Sr2Fe4SeS7 [No. 24], at 300 kelvin by ML-r²SCAN+rVV10 -> median speed of heat-carrying phonons 1.81 km s⁻¹
Y2Rh3Al5 [Cmc21] by ML-r2SCAN -> mass per unit volume 5.82 g/cc
LaSc2Ag6 [No. 191] by ML-r2SCAN -> reflectivity (633 nm) 65.4 %
IrSnO3 [No. 148] by ML-r²SCAN+rVV10 -> energy distance from the lowest conduction band to the next 0.51 eV
BeTi2O5 [No. 63] by ML-r2SCAN -> C11 320 GPa
InBiO2Te [I4mm] by ML-r²SCAN shifted to the HSE06 gap -> predicted offset of the absorption onset above the band gap 0.906 eV
NH5VSe2O7 [No. 11], at 300 kelvin by ML-r²SCAN+U -> median mean free path of heat-carrying phonons 13.3 nm
NiHfF6 [No. 148], at 300 kelvin by ML-r²SCAN+U -> lattice thermal conductivity along the c axis 5.4 W/m-K